A fitted model's guesses for materials that may not exist (not calculations):

GeTe [P2₁3], Ge vacancy migration, ion charge: 2, path: the easiest by ML-r2SCAN+rVV10 on a learned potential's paths → migration barrier E_m 0.85 eV
amorphous Ge25As9Si66 by ML-hybrid DFT (HSE06) (remark: a learned potential made the glass) → estimated E_gap (excl. tail states) 1.95 eV
Rb6Cd7Sn6O22 [R3m] by ML-DFT (r2SCAN) → total (electronic + ionic) dielectric constant 11.6
ordered Mg₀.₂₅Cd₀.₇₅Ag [Im3̄m] by ML-DFT (r2SCAN) → bare plasma frequency ω_pl 8.51 eV